1. orthorhombic barium gold oxide BaAu2O4 (Cmmm, no. 65): ML-DFT (r2SCAN) valence-band hole effective mass 1.8 m₀
2. monoclinic GeK3Te3 (C2/c, no. 15): ML-r²SCAN+rVV10 valence-band hole effective mass 1.5 m₀
3. tetragonal As4O14SiTi3 (I-4m2, no. 119): ML-DFT (r2SCAN) valence-band hole effective mass 2.8 m₀
4. Cs2LiIrH6 (P-3m1): ML-DFT (r2SCAN) valence-band hole effective mass 32 m₀
5. orthorhombic GdO3 (Cmcm, no. 63): ML-DFT (r2SCAN) valence-band hole effective mass 2.3 m₀
6. RbV3O8 (P21/m): ML-DFT (r2SCAN) valence-band hole effective mass 8 m₀
7. triclinic BaIrLuS6Y (P-1, no. 2): ML-DFT (r2SCAN) valence-band hole effective mass 2.4 m₀
8. Rb3KCu2P2 (Pm): ML-r²SCAN+rVV10 valence-band hole effective mass 2.8 m₀
9. Y2Ti3O9 (Pnma): ML-r²SCAN, averaged at 300 K, over all directions average effective mass of holes 3.1 m₀
10. orthorhombic AsBaF7 (P2_12_12_1, no. 19): ML-DFT (r2SCAN) valence-band hole effective mass 12 m₀
11. orthorhombic cesium selenide Cs2Se3 (Pnma, no. 62): ML-r²SCAN+rVV10 valence-band hole effective mass 4 m₀
12. orthorhombic barium tantalum titanium oxide Ba3Ta2Ti2O12 (C222, no. 21): ML-DFT (r2SCAN) valence-band hole effective mass 2.7 m₀
13. orthorhombic Ca4F4FeGa2S6 (Pnma, no. 62): ML-DFT (r2SCAN) valence-band hole effective mass 22 m₀
14. orthorhombic C12K16O3 (Ccce, no. 68): ML-r²SCAN+rVV10 valence-band hole effective mass 5 m₀
15. Sr2CO3 (C2/m): ML-r²SCAN+rVV10 valence-band hole effective mass 3.1 m₀
16. orthorhombic aluminum thallium iron fluoride AlTl2FeF8 (Cmm2, no. 35): ML-r²SCAN+rVV10 valence-band hole effective mass 2.9 m₀
17. triclinic C14H10CdN6Zn (P-1, no. 2): ML-r²SCAN+rVV10 valence-band hole effective mass 6 m₀
18. triclinic nickel titanium niobium nitride NiTi2NbN5 (P-1, no. 2): ML-DFT (r2SCAN) valence-band hole effective mass 1.1 m₀
19. monoclinic C10Cl8O4 (C2/c, no. 15): ML-r²SCAN+rVV10 valence-band hole effective mass 6 m₀
20. K3As5Cu2S10 (C2/c): ML-r²SCAN+rVV10 valence-band hole effective mass 3 m₀
21. tetragonal barium calcium oxide Ba2Ca3O5 (I4/mmm, no. 139): ML-DFT (r2SCAN) valence-band hole effective mass 1.4 m₀
22. Ba2Cu2Se2S (C2/m): ML-r²SCAN+rVV10 valence-band hole effective mass 1.0 m₀
23. triclinic C9H10Cl2CaN2 (P-1, no. 2): ML-r²SCAN+rVV10 valence-band hole effective mass 7 m₀
24. Cs4RbSb3Te4As4 (P1): ML-r²SCAN+rVV10 valence-band hole effective mass 1.9 m₀
25. Cd5Se4S (I-4m2): ML-DFT (r2SCAN) valence-band hole effective mass 0.8 m₀
26. monoclinic calcium gallium aluminum oxide Ca4Ga7AlO16 (P2_1, no. 4): ML-DFT (r2SCAN) valence-band hole effective mass 10 m₀
27. Na2Ti2Au2Se3S (P321): ML-r²SCAN+rVV10 valence-band hole effective mass 0.8 m₀
28. monoclinic cerium manganese iodide CeMn2I8 (C2/m, no. 12): ML-r²SCAN+U+rVV10 valence-band hole effective mass 2.5 m₀
29. monoclinic lutetium calcium vanadium oxide LuCaVO5 (P2_1/m, no. 11): ML-DFT (r2SCAN) valence-band hole effective mass 3.1 m₀
30. monoclinic cesium copper hafnium telluride Cs2Cu2HfTe4 (P2, no. 3): ML-r²SCAN+rVV10 valence-band hole effective mass 0.9 m₀
31. C12H20Ca2CuN6O22 (P-1): ML-r²SCAN+rVV10 valence-band hole effective mass 27 m₀
32. trigonal BeGe4LiNa2P5 (P3m1, no. 156): ML-DFT (r2SCAN) valence-band hole effective mass 0.5 m₀